Machine-learning estimates, not calculations

4H-SiC (P63mc), nearest-neighbour pair of the Cl_C substitutional defect and Cl at a site normally held by C by surrogate HSE06 (remark: shallow levels aren't counted) => ε(+2/+1) referenced to the valence band edge 2.24 eV
monoclinic HfO2 (P21/c), Si atom occupying an O site next to W at a Hf site by ML-estimated HSE06 (remark: shallow levels aren't counted) => location of ε(+6/+4) above the valence band edge 2.07 eV
HfZrO4 (Pc), B_Hf-V_Hf pair, an ordered alloy by ML-predicted HSE06 (remark: shallow levels aren't counted) => transition level above valence band (-3/-5) 2.14 eV
α-Al2O3, complex of chlorine substituting for oxygen and a copper atom at an interstitial site by ML-predicted HSE06 (remark: shallow levels aren't counted) => transition level above valence band (+3/+2) 2.29 eV
α-quartz SiO2 (P3221), N_O substitutional defect paired with a single Nb atom replacing Si at nearest-neighbour distance by estimated HSE06 (remark: shallow levels aren't counted) => location of ε(+1/0) above the valence band edge 1.72 eV
bulk 2H-WSe2, Ta substituting for W immediately neighbouring Be occupying one W site by estimated HSE06 (remark: shallow levels aren't counted) => -2/-3 ionization level above the VBM 1.2 eV
rutile GeO2, W atom occupying a Ge site beside a Si atom occupying a Ge site by ML-estimated HSE06 (remark: shallow levels aren't counted) => +2/+1 ionization level above the VBM 2.65 eV
diamond cubic Si (Fd-3m), B_Si-Ga_Si complex by surrogate HSE06 (remark: shallow levels aren't counted) => transition level above valence band (0/-1) 0.21 eV
bulk hexagonal BN, B at a site normally held by N and one P atom in place of a host B atom on neighbouring sites by surrogate HSE06 (remark: shallow levels aren't counted) => transition level above valence band (0/-1) 4.28 eV
β-Si3N4, Re on Si's site next to interstitial N by estimated HSE06 (remark: shallow levels aren't counted) => ε(-2/-3) above the valence band maximum 4.97 eV
zinc-blende SiGe, Au on Si's site next to P on Si's site, an ordered alloy by ML-estimated HSE06 (remark: shallow levels aren't counted) => +1/0 level relative to the VBM 0.11 eV
zinc-blende GaAs, Ti on the Ga sublattice with F occupying one As site as its nearest neighbour by surrogate HSE06 (remark: shallow levels aren't counted) => -1/-2 charge-state transition energy above the VBM 1.32 eV
wurtzite GaN (P63mc), nearest-neighbour configuration of Zr on the Ga sublattice and the O-on-N substitution by ML-estimated HSE06 (remark: shallow levels aren't counted) => ε(+2/0) above the valence band maximum 3.03 eV
wurtzite ZnO, S on the O sublattice and a single F interstitial side by side by ML-predicted HSE06 (remark: shallow levels aren't counted) => transition level above valence band (+3/+1) 0.35 eV
rhombohedral LaAlO3, B substituting for La next to Y in place of one La atom by estimated HSE06 (remark: shallow levels aren't counted) => (+1/0) level measured from the valence band maximum 0.51 eV
MgO (Fm-3m), Sc_Mg-Cr_i pair by ML-HSE06 (remark: shallow levels aren't counted) => thermodynamic charge transition level (+2/+1) from the valence band 4.29 eV